Learned estimates of DFT results.

ML-r2SCAN predicts that Ca₃Bi₅O₁₂ [Ia-3d] has a mean atomic volume of 15.8 Å³ per atom.